README: all listed values are machine-learned estimates of what the stated method would give and should not be cited as calculations or measurements. Some random noise has been added.

With exchange and correlation described by ML-predicted DFT-r2SCAN, the segregation energy per dopant atom for substitutional tellurium at the boundary between Ge(001) and a film of Sn (remark: an idealized interface) is -2.0 eV.
For substitutional phosphorus on the Ge site sitting between the CaSi (CrB type) film and the Ge(110) surface (remark: an idealized interface), the segregation energy per dopant atom at the ML-predicted DFT-r2SCAN level of theory is -1.42 eV.
For an interstitial ruthenium atom at the boundary between Ge(110) and a film of Mo3Ge (remark: an idealized interface), the segregation energy expected from ML-predicted DFT-r2SCAN is about -2.38 eV.
If ML-predicted DFT-r2SCAN is used for an interstitial nitrogen atom at the interface of C49-TiSi2 on Ge(111) (remark: an idealized interface), the resulting bulk-to-interface transfer energy (dopant energy at the best interface site minus that in the semiconductor) is -3.08 eV.
The ML-predicted DFT-r2SCAN value of the best-site segregation energy for a single titanium interstitial at the boundary between Si(110) and a film of V (remark: an idealized interface) is -2.3 eV.
Density functional theory with ML-predicted DFT-r2SCAN puts the segregation energy (minimum dopant energy over interface sites minus its energy within the semiconductor) for phosphorus on a host lattice site located at the Si(110)/Hf5Ge3 boundary (remark: an idealized interface) at -1.0 eV.
For reference, the ML-predicted DFT-r2SCAN interfacial dopant segregation energy for the platinum interstitial at the plane of contact between YRh and Si(001) (remark: an idealized interface) is about -2.43 eV.
According to ML-predicted DFT-r2SCAN, the segregation energy per dopant atom for an interface between VGe2 and Si(001) containing a single manganese interstitial (remark: an idealized interface) equals -2.0 eV.
For boron on a host lattice site at the junction of Cu (fcc) and Ge(110) (remark: an idealized interface), the interfacial dopant segregation energy at the ML-predicted DFT-r2SCAN level of theory is -0.4 eV.
Based on ML-predicted DFT-r2SCAN, the segregation energy (energy change on moving the dopant from inside the semiconductor to its most stable interface site) for TaSn2 on SiGe(001) with one silver atom in an interstitial position at the interface (remark: an idealized interface) is estimated at -2.4 eV.
Evaluating the best-site segregation energy (interface minus semiconductor interior) for one aluminum atom in an interstitial position at the interface of La4Rh3 on Si(111) (remark: an idealized interface) with ML-predicted DFT-r2SCAN gives about -3.0 eV.
The ML-predicted DFT-r2SCAN data give the interface segregation energy for interstitial sulfur at the Si(110) face beneath a layer of Pt7Cu (remark: an idealized interface) as -1.75 eV.
The best-site segregation energy for substitutional selenium on the Ge site at the interface between Ta and Ge(001) (remark: an idealized interface), according to ML-predicted DFT-r2SCAN, is -2.2 eV.
Here the interfacial dopant segregation energy for interstitial zinc located at the Si(001)/EuSi2 (ThSi2 type) boundary (remark: an idealized interface) is given by ML-predicted DFT-r2SCAN as -2.2 eV.
